Estimated by a model fitted to DFT

According to ML-HSE, a complex of a Si-on-C antisite and interstitial Li in 4H-SiC (remark: shallow levels aren't counted) has a transition level (+/-) above E_v of 3.02 eV.
At the estimated HSE level, a complex of a Na substitutional on B and interstitial Li in hexagonal BN shows a binding energy of the complex for Na_B^{2-} + Li_i^{+} → (Na_B-Li_i)^{-} (positive = bound) of 3.75 eV.